Rough figures, taken from calculations and perturbed at random

HfZrO4 (Pc), La substituting for Zr paired with Ti substituting for Hf, an ordered alloy; approximate HSE06 (remark: the host may rearrange around La_Zr–Ti_Hf(+1)); fixed-charge binding energy (q = +1): 0.27 eV
wurtzite GaN, C on Ga's site next to interstitial H; approximate HSE06; transition level above valence band (+2/0): 1.81 eV
polar orthorhombic HfO2, first-neighbour pair formed by Si at a site normally held by Hf and the Ti-on-Hf substitution; approximate HSE06; thermodynamic charge transition level (-1/-2) from the valence band: 5.13 eV
InGaZnO4 (P2/m), Ga on Zn's site next to a vacancy of Zn, an ordered alloy; approximate HSE06 (remark: the host may rearrange around Ga_Zn–v_Zn(+2); a lower state of Ga_Zn–v_Zn(+2) may be missing; the host may rearrange around v_Zn(+1); a lower state of v_Zn(+1) may be missing); fixed-charge binding energy (q = +2): 0.2 eV
zinc-blende GaAs, interstitially diffusing Mo with charge 0; approximate HSE06 (remark: If the spin changes on the way, to 4 unpaired electrons, the barrier in r2SCAN could be as low as 1.26 eV; If the spin changes on the way, to 4 unpaired electrons, the barrier in HSE06 could be as low as 1.27 eV; If the spin changes on the way, to 2 unpaired electrons, the barrier in r2SCAN in the smaller cell could be as low as 1.69 eV); hopping barrier for long-range diffusion (in all three dimensions): 1.63 eV
α-quartz SiO2, H_i-O_i pair; approximate HSE06; fixed-charge binding energy for H_i(+1) + O_i(0) → H_i–O_i(+1): 0.57 eV
rutile SnO2, substitutional F on the O site next to one Ta atom in place of a host Sn atom; approximate HSE06; fixed-charge binding energy for F_O(+1) + Ta_Sn(+1) → F_O–Ta_Sn(+2): -0.27 eV
tetragonal SrTiO3, interstitial Mn in charge state +3, unpaired electrons: 4; approximate r2SCAN; migration enthalpy (in all three dimensions): 2.04 eV
wurtzite AlN, Y-on-Al substitution next to the Al monovacancy; approximate HSE06 (remark: Y_Al–v_Al can rearrange into a lower defect; v_Al can rearrange into a lower defect); energy released by the reaction Y_Al(0) + v_Al(-1) → Y_Al–v_Al(-1): 0.79 eV
h-BN (P63/mmc), silicon on the boron site next to a missing nitrogen atom; approximate HSE06; location of ε(-1/-2) above the valence band edge: 5.11 eV
fluorite CaF2, Ca vacancy; approximate HSE06 (remark: the host may rearrange around v_Ca(0)); 0/-1 level, VBM-referenced: 1.34 eV
3C-SiC, O_C-H_i complex; approximate HSE06; binding energy (positive if they attract) (between neutral defects): 2.66 eV
diamond cubic Si (Fd-3m), vacancy on the Si sublattice adjacent to one Te atom in place of a host Si atom; approximate HSE06; -1/-2 level relative to the VBM: 0.65 eV
cubic Y2O3 (Ia-3), Ca on the Y sublattice next to Ca on the Y sublattice; approximate HSE06; thermodynamic 0/-2 level above the valence band: 0.74 eV
anatase TiO2, magnesium replacing a titanium atom next to a magnesium atom occupying a titanium site; approximate HSE06 (remark: the host may rearrange around Mg_Ti–Mg_Ti(0)); binding energy (positive if they attract) (between neutral defects): 0.59 eV
HfSiO4 (I41/amd), F_O-V_Hf pair; approximate HSE06; neutral complex dissociation energy: 6.01 eV